Hf2V2AlC3 in P21/m, (011) surface / ML-r2SCAN / WF 3.82 eV